Al4PdRh5 [P4/mmm] was studied in ML-r²SCAN, where its plasma frequency equals 4.1 eV.
Within ML-r²SCAN, NaZr2Ta2Zn11 [I4cm] is found to have a plasma frequency of 3.2 eV.